{"compound": "triclinic potassium titanium ruthenium sulfide K12Ti11RuS30", "space_group": "No. 1", "system": "(11-1) surface plane, from the bulk band edges", "method": "ML-r2SCAN+rVV10", "IP [eV]": 4.76}
{"compound": "AgScSeS", "space_group": "Cm", "method": "ML-r2SCANh", "remark": "without LO-TO splitting", "highest phonon wavenumber at q = 0 (without LO–TO splitting) [cm^-1]": 314}
{"compound": "CoBr4·8H2O", "space_group": "C2/c", "method": "ML-DFT-HSE06", "predicted band-gap energy [eV]": 4.14}
{"compound": "hexagonal Rh-Zn-Sn compound Rh2ZnSn4", "space_group": "No. 187", "method": "ML-DFT-r2SCAN", "remark": "without LO-TO splitting", "highest phonon wavenumber at q = 0 (without LO–TO splitting) [cm^-1]": 215}
{"compound": "monoclinic ordered Hf0.25Ti1.75Si2O7", "space_group": "No. 5", "method": "ML-r2SCAN+U", "predicted band-gap energy [eV]": 1.49}
{"compound": "rhombohedral magnesium lead oxide MgPbO3", "space_group": "No. 161", "system": "at 300 K", "method": "ML-DFT-r2SCAN", "lattice thermal conductivity κ_pure of isotopically pure material [W/mK]": 10.5}
{"compound": "Ba0.5Pb0.5SnO3–Ba0.5Pb0.5Zr0.75Hf0.25O3 heterointerface on a (001) BaSn0.5Ge0.5O3 substrate", "method": "an ML model of a dielectric-dependent hybrid + SOC", "remark": "this method failed a lab check", "Ec(Ba0.5Pb0.5Zr0.75Hf0.25O3) - Ec(Ba0.5Pb0.5SnO3) [eV]": 1.51}
{"compound": "Sc4Se7Te", "space_group": "P1", "method": "ML-r2SCAN+rVV10", "rigidity modulus [GPa]": 31.3}